Crystal & Symmetry & Functional & Valence spin splitting coefficient α [eV Å] \\
\hline
Ag4IBr2Cl & I-42m & ML-r²SCAN + SOC & 0.1083 \\
K2Pt(H2O2)(CN)4 & #15 & ML-r²SCAN + SOC & 0.0000 \\
Ba5Ga2Se8 & #64 & ML-r²SCAN + SOC & 0.0000 \\
FrAgF2 & #63 & ML-r²SCAN + SOC & 0.0000 \\
K2RbBr3 & #164 & ML-r²SCAN + SOC & 0.0000 \\
YCaB5O10 & P21/c & ML-r²SCAN + SOC & 0.0000 \\
Ba4Si3Cl2 & #14 & ML-r²SCAN + SOC & 0.0000 \\
Rb9Ti3PdSe11 & #63 & ML-r²SCAN + SOC & 0.0000 \\
Pa2OF8 & #71 & ML-r²SCAN + SOC & 0.0000 \\
Be3(GaO3)2 & #12 & ML-r²SCAN + SOC & 0.0000 \\
BaTl2S2 & #129 & ML-r²SCAN + SOC & 0.0000 \\
Li2CdHfF8 & #82 & ML-r²SCAN + SOC & 0.1075 \\
CeO(SO4) & #15 & ML-r²SCAN + SOC & 0.0000 \\
ZrS2O8 & #12 & ML-r²SCAN + SOC & 0.0000 \\
BaCaO2 & #166 & ML-r²SCAN + SOC & 0.0000 \\
C10H12I8P2Te & #15 & ML-r²SCAN + SOC & 0.0000 \\
Rb2TiO3 & C2/m & ML-r²SCAN + SOC & 0.0000 \\
C12H15NO4 & #2 & ML-r²SCAN + SOC & 0.0000 \\
Si13H14O7 & #15 & ML-r²SCAN + SOC & 0.0000 \\
Cs3At3I4Br2 & R-3m & ML-r²SCAN + SOC & 0.0000 \\
K3AlO3 & P1 & ML-r²SCAN + SOC & 0.0280 \\
Li4CdSnBr8 & P1 & ML-r²SCAN + SOC & 0.1290 \\
Cs5NaSb2 & #194 & ML-r²SCAN + SOC & 0.0000 \\
K6Cl5F & #22 & ML-r²SCAN + SOC & 0.0017 \\
Cs2Li2ThSe4 & #146 & ML-r²SCAN + SOC & 0.1224 \\
C8H8IN3O2S & #2 & ML-r²SCAN + SOC & 0.0000 \\
RbGdW2O8 & P-3m1 & ML-r²SCAN + SOC & 0.0000 \\
Li2BaZrSe4 & I-42m & ML-r²SCAN + SOC & 0.1021 \\
Ca2Al7NiO13 & #62 & ML-r²SCAN + SOC & 0.0000 \\
FrTlZnF6 & #74 & ML-r²SCAN + SOC & 0.0000 \\
PaOF3 & P-1 & ML-r²SCAN + SOC & 0.0000 \\
MgMo3O10 & P21/c & ML-r²SCAN + SOC & 0.0000 \\